Estimated by a model fitted to DFT

At the ML-estimated r²SCAN+rVV10 level, a tetragonal diiron boride (211)/tetragonal dimolybdenum nitride (101) junction shows an ideal work of separation of 4.87 J/m2. According to ML-estimated r²SCAN+rVV10, a rhombohedral nickel subsulfide (21-31)/A15 tungsten(110) junction has an ideal work of separation of 3.53 J/m2. According to ML-estimated r²SCAN+rVV10, P63/mmc C(0001) on P42/mnm MgF2(110) (remark: this method failed a lab check: work of separation) has an ideal work of separation of 0.26 J/m2. At the ML-estimated r²SCAN+rVV10 level, a CaF2-type nickel disilicide (111)/body-centered tetragonal protactinium(110) junction shows an ideal work of separation of 3.32 J/m2. According to ML-estimated r²SCAN+rVV10, P63/mmc Os(10-11) on Pm-3m SrHg(111) has an ideal work of separation of 2.75 J/m2. According to ML-estimated r²SCAN+rVV10, a rhombohedral RbTbS2(10-11)/tetragonal tin dioxide (100) junction has an ideal work of separation of 0.53 J/m2. According to ML-estimated r²SCAN+rVV10, a tetragonal terbium oxytelluride (101)/trigonal barium zincate (10-10) junction has an ideal work of separation of 1.71 J/m2. According to ML-estimated r²SCAN+rVV10, the bismuth oxychloride (001)/titanium nitride (001) interface (remark: this method failed a lab check: a work of adhesion's change between two substrates) has an ideal work of separation of 0.64 J/m2. At the ML-estimated r²SCAN+rVV10 level, the Mo-ended dimolybdenum boride (001)/cadmium(0001) interface (remark: this method has passed no lab check, and failed one on pairs that react) shows an ideal work of separation of 2.66 J/m2. According to ML-estimated r²SCAN+rVV10, an orthorhombic bismuth niobate (010)/hexagonal InGaO3(0001) junction has an ideal work of separation of 1.19 J/m2. At the ML-estimated r²SCAN+rVV10 level, P63/m LaBr3(10-10) on P4/mmm K2PdCl4(100) shows an ideal work of separation of 0.24 J/m2. At the ML-estimated r²SCAN+rVV10 level, a hexagonal Mo2GaC(0001)/cubic Laves phase LuIr2(110) junction shows an ideal work of separation of 5.2 J/m2.